Neural-network predictions for materials that may not exist:

Formula, Symmetry, Method, Intrinsic resistivity at 300 K [μΩ-cm]
rhombohedral OSc2Sr, R-3m, ML-r²SCAN, 54